Values estimated by a neural network for possibly hypothetical materials (not calculations):

| Compound | Space group | Theory | Result |
|---|---|---|---|
| Sr4LaHoP2O12 | No. 12 | ML-r2SCAN+U | valence-band hole effective mass 3.9 mₑ |
| C14H14F2N2NiO10Te2 | No. 2 | ML-r2SCAN+rVV10 | valence-band hole effective mass 9.9 mₑ |
| ZnP2N4 | R-3 | ML-r2SCAN | valence-band hole effective mass 1.87 mₑ |
| ordered InTe0.5Se0.5 | No. 160 | ML-r2SCAN, averaged at 300 K, over all directions | average hole effective mass 0.278 mₑ |
| NaNb2Cd2Ag3F18 | I4mm | ML-r2SCAN | valence-band hole effective mass 10.3 mₑ |
| Ga4GeSb2Se | No. 121 | ML-HSE06 with spin-orbit coupling where it matters, averaged at 300 K, over all directions | direction-averaged hole mass from HSE06 0.304 mₑ |
| Ge3Sb2Te2S4 | P-1 | ML-r2SCAN+rVV10 | valence-band hole effective mass 0.42 mₑ |
| YHSe | No. 187 | ML-r2SCAN | valence-band hole effective mass 0.296 mₑ |